Surrogate-model predictions (not simulated directly)

ML-r²SCAN gives Ca2CuAl5 in P-62m a bare plasma frequency ωpl of 4.4 eV.
ML-r²SCAN predicts that a Hf4CuSi4/4H-SiC(000-1) Schottky junction has an interface energy per unit area of 1.7 J/m2.
an ML model of a dielectric-dependent hybrid+SOC gives K0.5Ag0.5SbO3/KTa0.75Nb0.25O3 on LaAl0.75Y0.25O3(001) (remark: this method failed a lab check) a hole barrier from K0.5Ag0.5SbO3 into KTa0.75Nb0.25O3 of 0.7 eV.
an ML model of a learned potential predicts that amorphous 60.1SiO2·20.3Y2O3·13.3Ta2O5·6.3Al2O3 has a ρ of 4.3 g cm⁻³.
ML-r²SCANh gives Sr3Zr4Ge(SbO4)8 in Pm an estimated band-gap energy of 2.9 eV.
ML-r²SCAN predicts that Mg2IrGa in P63/mmc has an incompressibility of 102 GPa.
ML-r²SCAN and r²SCAN+rVV10 gives Ba2Sn3O8 in P1 a static εr of 10.
ML-r²SCAN gives Ca3Al2N4 in C2/m (at 300 K) a κL (isotopically pure) of 11 W/m·K.
ML-r²SCAN predicts that Na5BiO4 in Pmmn has a shear modulus G of 21 GPa.
ML-HSE gives KSi3GeAu3S10 in Pnma (remark: without LO-TO splitting) a highest optical phonon frequency at Γ of 609 1/cm.
ML-r²SCAN gives Rh3Te2 on ZnSe(110) an interface energy per unit area of 0.7 J/m2.
ML-HSE06+D3 predicts that BaNaTeSe in R3m has a static εr of 10.
an ML model of a dielectric-dependent hybrid+SOC predicts that K0.5Ag0.5TaO3/Ba0.5Pb0.5ZrO3 on K0.5Ag0.5Ta0.75Sb0.25O3(001) (remark: this method failed a lab check) has a hole barrier from K0.5Ag0.5TaO3 into Ba0.5Pb0.5ZrO3 of -0.6 eV.
ML-r²SCAN predicts that amorphous Fe51Co28P21 alloy (remark: a learned potential made the glass; the modulus is about 15% above a fully relaxed glass's) has a Young's modulus E of 156 GPa.
ML-r²SCAN gives the Mg–N exchange defect in MgB16N16 in P3m1 (charge: 0) a site-exchange energy for two neighboring atoms of 9.4 eV.
ML-r²SCAN+rVV10 predicts that C16Rb12F3PO2 in P-1 has an electron effective mass of 1.7 m_0.
ML-r²SCAN+rVV10 predicts that ordered Cs0.5Li1.5Sn2S3 in P-1 has an incompressibility of 24 GPa.
ML-r²SCAN+rVV10 gives Fm-3m SrS(100) on I-42d CuInS2(101) (remark: this method failed a lab check) a separation work of 0.5 J/m2.
ML-HSE predicts that copper replacing magnesium in Bi2Mg10Te7 in P-1 (remark: further charges may be stable) has an acceptor level (0/-) above Ev of 0.5 eV.
ML-r²SCAN with HSE06 band edges gives a Hf2Ga/AlGaN2(0001) Schottky junction (remark: this method failed a lab check) an electron injection barrier of 0.7 eV.
ML-r²SCAN+rVV10 predicts that B13H21Br2Ir in P-1 has a hole eff. mass of 13 m_0.
an ML model of a learned potential gives a-Ti0.5Si0.45Sr0.05O1.079N0.581 a ρ of 3.6 g cm⁻³.
ML-r²SCAN predicts that the (1 0 1) surface of Ni5AlB2 in Immm has a work function Φ of 4.8 eV.
ML-r²SCAN predicts that a-Zr64N36 (remark: a learned potential made the glass; the modulus is about 15% above a fully relaxed glass's) has a Young's modulus E of 161 GPa.